Estimates, from a fitted model

compound | ML-estimated bandgap [eV]
Cs3LaGe2O7 (P6_3/mcm) | 5.0
Sn0.1Ba1.9EuCl7 | 3.4
Sr0.2Zn1.8MgN2 | 2.1
TbNbS4 | 1.6
Al12Cd2Sn3Te23 | 1.7
Sn0.92Pt0.08O2 | 3.5
Al2Bi3S2.8O4.2I | 1.8
Cu3NbAs3.68O0.32 | 1.1